# Estimates from a network trained on simulations for possibly hypothetical materials

ML-r2SCAN run on Si-La-Y-O-N glass (cation ratio Si:La:Y = 82:14:4, N/(N+O) = 0.2) (remark: a learned potential made the glass) finished: formation energy = -2.6 eV/atom
ML-r2SCAN run on germanium tantalum oxide glass (Ta/(Ge+Ta) = 0.05) (remark: a learned potential made the glass) finished: formation energy = -2.2 eV/atom
ML-r2SCAN run on Si-Y-O-N glass (cation ratio Si:Y = 71:29, N/(N+O) = 0.24) (remark: a learned potential made the glass) finished: formation energy = -2.7 eV/atom
ML-r2SCAN+D3 run on Ge–As–Te–Se glass (22 at.% Ge, 23 at.% As, 27 at.% Te and 28 at.% Se) (remark: a learned potential made the glass) finished: formation energy = 0.0 eV/atom